Cu(111)/TiO2-terminated BaTiO3(001) (cubic perovskite structure); ML-r2SCAN+rVV10 with HSE06 band edges; φBn 0.00 eV
VSe2/ML MoSSe (Se side down); ML-r2SCAN+rVV10 with HSE06 band edges (remark: this method failed a lab check); φBn 1.45 eV
Ba2Pt4Al3 (Cmce, orthorhombic), (010)-oriented surface; ML-r2SCAN; surface energy 0.72 J/m^2
KAsS2 (P-42m, tetragonal), for T = 300 K; ML-r2SCAN; κ_lat without phonon-isotope scattering 0.71 W/(m·K)
amorphous Al49Si40La11 oxide; an ML model of a learned potential; mass density ρm 3.03 g cm⁻³
LaAg2AlIn (P4/nmm); ML-r2SCAN; incompressibility 76 GPa
AlPt/a-Al2O3 stack; ML-r2SCAN (remark: a learned potential made the glass; this method failed a lab check); effective work function 4.29 eV
Ba2HfO4 (I4/mmm), (001) surface; ML-BEEF-vdW, on RPBE's structures; E_ads(O) from BEEF-vdW 2.24 eV
Ca4Si2O7F2 (P2_1/c, monoclinic), V(F); ML-DD-RSH-CAM (remark: further charges may be stable); (0/-) thermodynamic transition level above the valence band edge 7.62 eV
66Al2O3–28.2B2O3–5.8BaO glass (mol%); ML-r2SCAN+rVV10 (remark: a learned potential made the glass); E_form -3.02 eV atom⁻¹
Al2GaIr9 (Pm-3m); ML-r2SCAN; predicted band gap Eg 0.00 eV
interface of BiInO3 with SrHf0.5Ti0.5O3 on BaSn0.5Ge0.5O3(001); an ML model of a dielectric-dependent hybrid + SOC (remark: this method failed a lab check); conduction-band offset (SrHf0.5Ti0.5O3 minus BiInO3) 0.23 eV
amorphous Ge21Si7S72; ML-HSE06 (remark: a learned potential made the glass); predicted bandgap energy with band tails omitted 3.22 eV
Ca2Eu(PO4)2 (R-3m, rhombohedral); ML-HSE06; predicted band gap Eg 3.56 eV
amorphous P0.7Al0.3O2.2 on monolayer MoS2; ML-r2SCAN with hybrid band edges (remark: a learned potential made the glass; this method failed a lab check); conduction band offset (P0.7Al0.3O2.2 relative to MoS2) 2.95 eV
Ba13Mg3Ir9O30 (Cmcm, orthorhombic), (110)-oriented surface; ML-RPBE; DFT (RPBE) adsorption energy for H* -0.83 eV